Approximate values from a learned model for materials that may not exist (not first-principles results):

[ML-r²SCAN] NaSr5GeSe5 (C2/c, monoclinic): predicted band gap = 1.8 eV
[ML-r²SCAN] RbAgI2 (Cmcm): predicted band gap = 2.6 eV